# Estimates from a network trained on simulations (not first-principles results)

According to ML-hybrid DFT (HSE06), KNa2AsO4 in I-42m has an electronic dielectric constant of 2.40.
At the ML-HSE06, on the structure from r2SCAN level, CrP2S7Tl in C2, monoclinic shows a HSE06 electronic dielectric constant of 5.51.
At the ML-r2SCAN+U and PBEsol+U level, CrO4RbSn in P-1, triclinic shows an electronic dielectric constant of 3.68.
According to ML-hybrid DFT (HSE06), Mn2O6ScTa in P1, triclinic has an electronic dielectric constant of 4.37.
According to ML-DFT (r2SCAN), erbium tantalate in P4/mmm, tetragonal has an electronic part of the relative permittivity at the r²SCAN level of 4.72.
According to ML-DFT (r2SCAN), BaCaMgTe3 in P-1, triclinic has an electronic dielectric constant of 5.76.
According to ML-hybrid DFT (HSE06), F2Fr2In2O9Se3 in Cm, monoclinic has an electronic dielectric constant of 2.95.
At the ML-hybrid DFT (HSE06) level, Cu2Hf3O10Zr in C2, monoclinic shows an electronic dielectric constant of 4.43.